Learned estimates of DFT results for real and hypothetical materials (not calculations):

ML-DFT-HSE06 run on orthorhombic FeO2 in No. 62 finished: estimated Eg = 1.2 eV
ML-DFT-r2SCAN run on amorphous Si72Mg28 oxynitride with 35% N (remark: a learned potential made the glass) finished: E_form = -2.2 eV atom⁻¹
ML-r2SCAN with HSE06 band edges run on monoclinic TaVO5 in No. 14, Ti on the Ta site (Ti_Ta), at the chemical potential limit most favorable to the defect (remark: further charges may be stable) finished: energy of defect formation with the Fermi level at the gap centre = 1.0 eV
ML-DFT-HSE06 run on orthorhombic Ca3Cr2O7 in No. 36, (100) slab, from the bulk band edges finished: E_vac − E_VBM = 4.5 eV
ML-r2SCAN+rVV10 run on rhombohedral CdCl2 in No. 166, 300 K finished: κ_lat without phonon-isotope scattering = 2.9 W m-1 K-1
ML-DFT-r2SCAN run on tetragonal Fe5Pt2B in No. 140, pair of B_Pt and Pt_B antisite defects, charge: 0 finished: ΔE for site exchange of a nearby atom pair = 1.6 eV
ML-r2SCAN+rVV10 run on double-layer Sb2Se3 (remark: this method failed a lab check) finished: ideal work of separation = 0.30 J/m^2
an ML model of a dielectric-dependent hybrid with spin–orbit coupling run on AgNbO3/LaScO3 interface, (001) orientation, at the in-plane lattice constant of SrTiO3 (remark: this method failed a lab check) finished: band offset VBM(first layer) − VBM(second layer) = 0.9 eV
ML-r2SCAN+rVV10 with HSE06 band edges run on rhombohedral MnZnTeO in No. 160, vacancy on the Mn sublattice (VMn), at the chemical potential limit most favorable to the defect (remark: further charges may be stable) finished: energy of defect formation with the Fermi level at the gap centre = 0.4 eV
ML-r2SCAN+rVV10 run on monolayer WSi2N4 on Ni(111) finished: work per unit area to rigidly separate the interface = 0.5 J/m^2
ML-r2SCAN+rVV10 run on double-layer CoP2O3Cl2 (remark: this method failed a lab check) finished: ideal work of separation = 0.19 J/m^2
ML-r2SCAN+rVV10 with HSE06 band edges run on KAuO2 (001) [Pmmm]/MoSe2 (0001) [P63/mmc] heterojunction finished: band offset VBM(film) − VBM(substrate) = 0.3 eV
ML-r2SCAN+rVV10 run on Fm-3m NaCl(100) on P-3m1 CaCd2P2(10-11) (remark: this method failed a lab check) finished: work of separation W_sep = 0.4 J/m^2
ML-DFT-r2SCAN run on Li2TiF6 in P-31c, (10-12) surface, from the bulk band edges finished: E_vac − E_VBM = 10.5 eV
ML-r2SCAN+U run on Sr6CrFe4MoS9O9 in Imm2 finished: electron effective mass m* = 7 m₀
ML-DFT-r2SCAN run on HfO2 with an Au3Pd metal gate (remark: a learned potential made the glass) finished: unrelaxed Wad = 0.7 J/m^2
an ML model of a dielectric-dependent hybrid with spin–orbit coupling run on NaNbO3/CaSn0.25Ti0.75O3 interface, (001) orientation, at the in-plane lattice constant of AgNbO3 (remark: this method failed a lab check) finished: band offset CBM(second layer) − CBM(first layer) = 0.6 eV
ML-DFT-r2SCAN run on SrAg10Al2 in Immm finished: estimated Eg = 0.0 eV
ML-DFT-r2SCAN run on ScPt/ZnS (001) finished: areal energy density of the interface = -0.3 J/m^2
ML-DFT-r2SCAN run on tetragonal Li2EuGeSe4 in No. 121, (101) slab, from the bulk band edges finished: E_vac − E_VBM = 3.4 eV
ML-HSE06 with spin–orbit coupling run on Al0.5Ga0.5N/In0.25Al0.1875Ga0.5625N interface, (0001) orientation, at the in-plane lattice constant of AlN (remark: this method failed a lab check) finished: band offset VBM(first layer) − VBM(second layer) = -0.6 eV
ML-r2SCAN+U and HSE06 run on Ba2NdFeO6 in Fm-3m finished: electronic contribution to the dielectric constant = 5.7
ML-DFT-HSE06 run on HgCdTe2 in P3m1, interstitial H (remark: further charges may be stable) finished: donor level (0/+) above Ev = 0.6 eV
ML-r2SCAN+rVV10 run on Ce(111) on Al-ended Ti2AlN(0001) (211 MAX structure) (remark: this method failed a lab check) finished: work of separation W_sep = 2.7 J/m^2